formula	symmetry	case	method	work function [eV]
CaLa4Co	I422	(100) surface	ML-r2SCAN	2.68
Ni6C2O	Pnnm	(012) surface	ML-r2SCAN	4.85